Surrogate-model predictions

Within ML-estimated HSE06, Li on Sn's site next to Y on Sn's site in rutile SnO2 (space group P42/mnm) (remark: shallow levels aren't counted) is found to have a donor level (1+/0) above E$_{v}$ of 0.6 eV. A C–Mn defect pair (C$_{Al}$–Mn$_{Al}$) in w-aluminium nitride was studied in ML-predicted HSE06 (remark: shallow levels aren't counted), where its double acceptor level (1−/2−) above E$_{v}$ equals 4.51 eV. Within ML-estimated HSE06, a Zn–vacancy defect pair (Zn$_{Si}$–V$_{Zr}$) in zircon (ZrSiO$_{4}$) (remark: shallow levels aren't counted) is found to have a transition level (4−/5−) above E$_{v}$ of 2.86 eV. Within ML-predicted HSE06, a Cu–In defect pair (Cu$_{Ga}$–In$_{Ga}$) in wurtzite gallium mononitride (remark: shallow levels aren't counted) is found to have an acceptor level (0/1−) above E$_{v}$ of 0.71 eV. Within ML-predicted HSE06, C on N's site next to C on N's site in β-Si3N4 (space group P63/m) (remark: shallow levels aren't counted) is found to have a donor level (1+/0) above E$_{v}$ of 1 eV. A Li–Mn defect pair (Li$_{Hf}$–Mn$_{Hf}$) in monoclinic hafnium(IV) oxide was studied in ML-predicted HSE06 (remark: shallow levels aren't counted), where its triple acceptor level (2−/3−) above E$_{v}$ equals 2.1 eV. Al on Ga's site next to Ga on As's site in zinc-blende GaAs (space group F-43m) was studied in ML-HSE06 (remark: shallow levels aren't counted), where its donor level (1+/0) above E$_{v}$ equals 0.15 eV. A W–Fe defect pair (W$_{Zn}$–Fe$_{i}$) in zinc-blende ZnSe was studied in estimated HSE06 (remark: shallow levels aren't counted), where its double donor level (2+/1+) above E$_{v}$ equals 1.12 eV. Within ML-predicted HSE06, Al on Y's site next to interstitial Li in cubic Y2O3 (space group Ia-3) (remark: shallow levels aren't counted) is found to have a donor level (1+/0) above E$_{v}$ of 5.01 eV. B on Mg's site next to Nb on Mg's site in MgO (space group Fm-3m) was studied in ML-HSE06 (remark: shallow levels aren't counted), where its double acceptor level (1−/2−) above E$_{v}$ equals 6.39 eV. Na on Si's site next to Sn on C's site in 4H-SiC (space group P63mc) was studied in surrogate HSE06 (remark: shallow levels aren't counted), where its acceptor level (0/1−) above E$_{v}$ equals 1.18 eV. A Fe–Li defect pair (Fe$_{Al}$–Li$_{Al}$) in α-aluminum(III) oxide (space group R-3c) was studied in ML-estimated HSE06 (remark: shallow levels aren't counted), where its triple acceptor level (2−/3−) above E$_{v}$ equals 5.35 eV.